Ti₆CO₃N₂(100) surface (space group C2/m, monoclinic) by ML-DFT (r2SCAN) => surface energy per unit area 1.38 J/m²
amorphous Ge35As13Sb6Te46 by ML-r2SCAN+rVV10 (remark: a learned potential made the glass) => E-modulus 26.8 GPa
Pd₄GaSn(210) surface (space group Pnma, orthorhombic) by ML-DFT (r2SCAN) => surface energy per unit area 1.23 J/m²
KSi2P3 (space group C2/c), In on Si's site by an ML model of the study of a defect (r2SCAN, against HSE06's band edges, with one trapped carrier's self-interaction removed) (remark: further charges may be stable) => E_form (mid-gap Fermi level, growth conditions favoring the defect) 0.96 eV
LiMgZnAlS₄ (space group I4̄, tetragonal) by ML-DFT (r2SCAN) => bulk modulus B 60 GPa
YbCoPd₆ (space group P4/mmm, tetragonal) by ML-DFT (r2SCAN) => predicted electronic band gap 0.00 eV
SmRhBi(100) surface (space group Pnma, orthorhombic) by an ML model of the study of adsorption in HSE06 (starting from r2SCAN's structures) => hydrogen adsorption energy calculated with the HSE06 hybrid functional -0.52 eV
Hf₄Th₂Ta₂BN₇ (space group P4/mmm, tetragonal) by ML-DFT (r2SCAN) => ħω_p (r²SCAN) 5.26 eV